Estimates for ideal, clean interfaces

formula	method	remark	work of separation [J/m²]
P63/mmc Na3P(10-10) on Pnma SrCaSi(100)	surrogate r2SCAN+rVV10	-	1
Zr3Si(110)/bcc W(110) junction	surrogate r2SCAN+rVV10	-	4.6
Pm-3n V3Sn(100) on Pm-3m YAg(110)	surrogate r2SCAN+rVV10	-	2.6
P63/mmc InGaO3(10-12) on R-3m Sr2NI(10-11)	surrogate r2SCAN+rVV10	-	1
V3Ge(100)/BaNb4O6(001) junction	surrogate r2SCAN+rVV10	-	2.1
Pm-3m PrHg(110) on P21/c ZnAs2(100)	surrogate r2SCAN+rVV10	this method failed a lab check: work of separation	1.4
I4/mmm CaO2(001) on Fm-3m CeO2(110)	surrogate r2SCAN+rVV10	-	0.8
Al(001) on a rock salt-structured TaC(001) substrate	surrogate r2SCAN+rVV10	this method has passed no lab check, and failed one on pairs that react	1.7